Learned estimates of DFT results for known or invented materials (not simulated directly):

formula; space group; system; functional; remark; result
VSeO4 (10-1) surface; P21/c; -; ML-r2SCAN+U+rVV10; -; surface energy 0.4 J m-2
RaTc(PO4)2; P63/mmc; -; ML-r2SCAN; -; ΔE_f -2.5 eV per atom
Fm-3m NaF(100) on Fd-3m HfW2(111); -; -; ML-r2SCAN+rVV10; this method failed a lab check; work of separation 1.0 J m-2
MgS1−xTex (x = 0.25)/Al0.6875Ga0.3125As0.75Sb0.25 interface, coherently strained to (001)-oriented In0.5625Al0.4375As; -; -; ML-HSE06+SOC; this method failed a lab check; valence band offset (MgS0.75Te0.25 relative to Al0.6875Ga0.3125As0.75Sb0.25) -1.4 eV
Pnma SrHfO3(010) on top of Ima2 Sr2In2O5(100); -; -; ML-r2SCAN+rVV10 with HSE06 band edges; -; valence band offset (SrHfO3 relative to Sr2In2O5) -1.9 eV
Li3Mg2F7; Cmc21; -; ML-r2SCAN+U; -; ΔE_f -3.5 eV per atom
K7Ba5Cu7O12; P-1; -; ML-r2SCAN+U; -; ΔE_f -1.7 eV per atom
Ni2TiZn; Fm-3m; -; ML-r2SCAN; -; shear modulus 59 GPa
MnSe; P42/mmc; Mn and Se on each other's sites, charge: 0; ML-r2SCAN; -; energy cost of swapping two nearby atoms 7.7 eV
LaScO3/LaxBi1−xLuO3 (x = 0.5) interface, coherently strained to (001)-oriented SrSnO3; -; -; an ML model of a dielectric-dependent hybrid+SOC; this method failed a lab check; conduction band offset (La0.5Bi0.5LuO3 relative to LaScO3) -1.3 eV
Fe4RhPt; Pc; -; ML-r2SCAN; -; ω_p 4.6 eV
ErSi on top of 3C-SiC(100); -; -; ML-r2SCAN; -; interface energy E_int 2.1 J m-2
a-Sr0.7Ge0.3O1.3 deposited on single-layer WS2; -; -; ML-r2SCAN with hybrid band edges; "a learned potential made the glass; this method failed a lab check"; conduction band offset (Sr0.7Ge0.3O1.3 relative to WS2) 2.8 eV
ZnSnF4; P-1; (001) surface; ML-r2SCAN; -; surface energy 0.2 J m-2
AsNbO4; C2/c; Nb vacancy; ML-HSE06; further charges may be stable; (0/-1) acceptor level above the valence band 1.2 eV
amorphous SiO2/HfO2 interface modified by an oxide layer of 75 at.% Pr and 25 at.% Gd on a cation basis; -; -; ML-r2SCAN; "a learned potential made the glass; this method failed a lab check; the HfO2 is largely crystalline"; V_th shift -0.58 V